Estimates for ideal, clean interfaces

crystal  theory  remark  work of separation W_sep [J m-2]
Pm-3m TiIr3 (111) deposited on I4/mcm Mo5Ge3 (101)  estimated r²SCAN+rVV10  -  4.8
aluminum (111) coating on indium oxide (11−20) (corundum structure)  estimated r²SCAN+rVV10  this method failed a lab check: a work of adhesion's change between two substrates  1.9
C2/m Pt3Si (11-1) deposited on Fm-3m lithium hydride (100)  estimated r²SCAN+rVV10  this method failed a lab check: work of separation  1.6
Ca(001) on OsO2(110) (rutile structure)  estimated r²SCAN+rVV10  this method has passed no lab check, and failed one on pairs that react  3.3
Fm-3m copper (100) deposited on I-42d CaGeN2 (100)  estimated r²SCAN+rVV10  this method failed a lab check: work of separation  2.2
Zr(0001) on ZrSiO4(101) (zircon structure)  estimated r²SCAN+rVV10  this method failed a lab check: a work of adhesion's change between two substrates  2.2
P4/mmm TiAl(001) on Pnma PdSi(011)  estimated r²SCAN+rVV10  -  3.7
Fm-3m BaS(100) on Pm-3m Na3OCl(100)  estimated r²SCAN+rVV10  -  1.2
I41/amd tin (101) deposited on I4/mcm dinickel boride (110)  estimated r²SCAN+rVV10  -  3.3
P63/mmc chromium aluminum carbide (0001) deposited on P63mc aluminum nitride (11-20)  estimated r²SCAN+rVV10  this method failed a lab check: work of separation  2.8
P63/mmc titanium (0001) deposited on Pnma dinickel germanide (101)  estimated r²SCAN+rVV10  -  4.5
Pm-3n V3Sb(110) on Pm-3m ThRh3(100)  estimated r²SCAN+rVV10  -  6.1